Machine-learning estimates, not calculations

compound & theory & remark & work of separation [J/m²] \\
\hline
P6$_{3}$/mmc Ta$_{2}$AlC (0001)/I4/mmm K$_{2}$HgO$_{2}$ (001) interface & ML-predicted r2SCAN+rVV10 & this method failed a lab check: work of separation & 0.7 \\
Pnma Ru2Si(010) on Pmc21 AlGaN2(100) [wurtzite (11-20)] & ML-predicted r2SCAN+rVV10 & this method failed a lab check: work of separation & 2.6 \\
MoSi$_{2}$ (110)/Cr (110) interface & ML-predicted r2SCAN+rVV10 & this method has passed no lab check, and failed one on pairs that react & 4.5 \\
RhSi (001)/Rh (111) interface & ML-predicted r2SCAN+rVV10 & this method has passed no lab check, and failed one on pairs that react & 3.9 \\